| compound | space group | case | method | remark | result |
|---|---|---|---|---|---|
| Ba2CuSeO6 | P-1 | (010) surface | ML-DFT-r2SCAN | - | half the trace of the surface stress tensor (tensile positive) 0.50 N/m |
| Ca2CuSb2Pd2Rh | P-1 | - | ML-DFT-r2SCAN | - | universal anisotropy 1.00 |
| Zr8Co3Cu | C222 | - | ML-DFT-r2SCAN | - | elastic stiffness constant C13 86 GPa |
| La4Ni3Ti | Pmm2 | - | ML-DFT-r2SCAN | - | elastic stiffness constant C66 14.7 GPa |
| AgNiBr3 (11-20) surface | P63/mmc | from the bulk band edges | ML-DFT-HSE06 | - | electron affinity 3.92 eV |
| amorphous Nb47Ba36Na13Ti4 oxide | - | - | ML-r²SCAN+rVV10 | a learned potential made the glass | avg. bond length 2.383 Å |
| Zn2InTaN4 | Pmn21 | - | ML-DFT-r2SCAN | - | elastic stiffness constant C66 56.7 GPa |
| film of trigonal MgI2(0001) on tetragonal Ba2ZrO4(001) | - | - | ML-r²SCAN+rVV10 | - | shortest distance across the interface 3.57 Å |